Properties predicted by machine learning for possibly hypothetical materials

Calculations on Au₈Ga₁₄K (space group I4mm) with ML-r2SCAN+rVV10 yield a Young's modulus (Y) of 51 GPa.
Calculations on IrRu₂Sc₃ (space group P4/mmm) with ML-r2SCAN yield a resistivity × MFP along the best axis of 8 ×10⁻¹⁶ Ω m².